Estimated by a model fitted to DFT

1. hexagonal molybdenum mononitride (10-10)/tetragonal PaAs2 (001): surrogate r2SCAN+rVV10 work of separation per unit area 2.1 J/m²
2. P63/mmc NiAs(10-10) on F-43m TbNiSb(110): surrogate r2SCAN+rVV10 (remark: this method failed a lab check: work of separation) work of separation per unit area 1.8 J/m²
3. hexagonal SrPd5 (11-21)/orthorhombic disilicon dinitride oxide (110): surrogate r2SCAN+rVV10 (remark: this method failed a lab check: work of separation) work of separation per unit area 2.3 J/m²
4. N-terminated molybdenum mononitride (11−20)–chromium (110) interface: surrogate r2SCAN+rVV10 (remark: this method has passed no lab check, and failed one on pairs that react) interface separation energy 3.4 J/m²
5. L10 platinum manganese (110)/fluorite-type mercuric fluoride (110): surrogate r2SCAN+rVV10 (remark: this method failed a lab check: work of separation) work of separation per unit area 2.5 J/m²
6. Fm-3m ThSe(100) on Pm-3m HfRu(100): surrogate r2SCAN+rVV10 work of separation per unit area 3.1 J/m²
7. tetragonal hafnium oxide (101)/trigonal calcium magnesium nitride (0001): surrogate r2SCAN+rVV10 work of separation per unit area 1.8 J/m²
8. R-3m PtCoO2(01-12) on F-43m ZnSe(110): surrogate r2SCAN+rVV10 (remark: this method failed a lab check: work of separation) work of separation per unit area 0.7 J/m²
9. antifluorite dirhodium phosphide (110)/hexagonal rhenium (0001): surrogate r2SCAN+rVV10 work of separation per unit area 4.2 J/m²
10. orthorhombic Nb3B4 (001)/orthorhombic indium(I) iodide (111): surrogate r2SCAN+rVV10 (remark: this method failed a lab check: work of separation) work of separation per unit area 1.8 J/m²
11. bcc sodium (100)/cubic potassium chloride (100): surrogate r2SCAN+rVV10 (remark: this method failed a lab check: work of separation) work of separation per unit area 0.1 J/m²
12. R-3m NaYS2(0001) on P42/mbc PdSe(100): surrogate r2SCAN+rVV10 work of separation per unit area 0.5 J/m²
13. Pm-3m HoHg(111) on F-43m GaSb(100): surrogate r2SCAN+rVV10 (remark: this method failed a lab check: work of separation) work of separation per unit area 2.4 J/m²
14. monoclinic niobium diantimonide (10-1)/c-BN (100): surrogate r2SCAN+rVV10 (remark: this method failed a lab check: work of separation) work of separation per unit area 0.9 J/m²
15. tetragonal pentavanadium trisilicide (101)/bcc tantalum (111): surrogate r2SCAN+rVV10 work of separation per unit area 4.6 J/m²
16. orthorhombic Zr3AlN (010)/orthorhombic FeAl6 (100): surrogate r2SCAN+rVV10 work of separation per unit area 3.5 J/m²
17. fcc cobalt (111)/fluorite calcium fluoride (111): surrogate r2SCAN+rVV10 (remark: this method failed a lab check: work of separation) work of separation per unit area 0.5 J/m²
18. Au(111) on BN(110) (zinc blende structure): surrogate r2SCAN+rVV10 (remark: this method failed its lab check) interface separation energy 0.7 J/m²
19. cubic zinc sulfide (100)/tetragonal Ga2AsP (001) [zincblende (100)]: surrogate r2SCAN+rVV10 work of separation per unit area 1.2 J/m²
20. hexagonal rhenium (10-10)/monoclinic Pt5Se4 (001): surrogate r2SCAN+rVV10 work of separation per unit area 2.7 J/m²
21. sodium oxide (111)–osmium (0001) interface: surrogate r2SCAN+rVV10 (remark: this method failed a lab check: a work of adhesion's change between two substrates) interface separation energy 0.7 J/m²
22. monoclinic magnesium metavanadate (001)/orthorhombic silver copper sulfide (001): surrogate r2SCAN+rVV10 work of separation per unit area 0.6 J/m²
23. tetragonal BaNb4O6 (001)/orthorhombic Y3Ge5 (001): surrogate r2SCAN+rVV10 work of separation per unit area 1.2 J/m²
24. rhombohedral rubidium iodate (11-20)/rhombohedral thallium bismuth telluride (10-14): surrogate r2SCAN+rVV10 work of separation per unit area 0.4 J/m²
25. tetragonal neodymium oxytelluride (103)/monoclinic lithium orthotantalate (001): surrogate r2SCAN+rVV10 work of separation per unit area 1.1 J/m²
26. Zr-terminated strontium zirconate (101)–cobalt aluminide (110) interface: surrogate r2SCAN+rVV10 (remark: this method failed a lab check: a work of adhesion's change between two substrates) interface separation energy 1.7 J/m²
27. Heusler Co2FeSi (110)/cubic CoGa (110): surrogate r2SCAN+rVV10 work of separation per unit area 4.2 J/m²
28. hexagonal LaZn5 (0001)/orthorhombic disilicon dinitride oxide (110): surrogate r2SCAN+rVV10 (remark: this method failed a lab check: work of separation) work of separation per unit area 2 J/m²
29. cubic lanthanum hafnate (110)/orthorhombic lanthanum gallate (100): surrogate r2SCAN+rVV10 work of separation per unit area 1.1 J/m²
30. tetragonal TaMoN (001)/monoclinic zinc tungstate (111): surrogate r2SCAN+rVV10 (remark: this method failed a lab check: work of separation) work of separation per unit area 1.2 J/m²
31. P63/mmc ZrNi3(10-11) on I41/a CaMoO4(101): surrogate r2SCAN+rVV10 (remark: this method failed a lab check: work of separation) work of separation per unit area 2 J/m²
32. C49 zirconium disilicide (010)/orthorhombic TcP3 (100): surrogate r2SCAN+rVV10 (remark: this method failed a lab check: work of separation) work of separation per unit area 2.9 J/m²